C₁₂H₁₆N₂O₅ (P-1) by ML-r2SCAN → predicted Eg 3.01 eV
Sr₇In₃O₂ (Cmmm) by ML-r2SCAN → predicted Eg 0.00 eV